# Learned estimates of DFT results for known or invented materials (not first-principles results)

Task: estimate the ML-r2SCAN+rVV10 result for orthorhombic ZrSr2GeS5 [Cmc21].
Answer: phonon contribution to the Helmholtz free energy (T = 1000 K) -382 meV per atom

Q: What does ML-r2SCAN meta-GGA give for orthorhombic As2InZn3 [Pmc21]?
A: The imaginary dielectric function ε2 (interband only) at 1.5 eV is 14.5.